Surrogate-model predictions

Crystal & Theory & Work of separation [J/m²] \\
\hline
CuAl2(101) [I4/mcm] on CoGe2(111) [Cmce] & ML-r2SCAN+rVV10 & 2.2 \\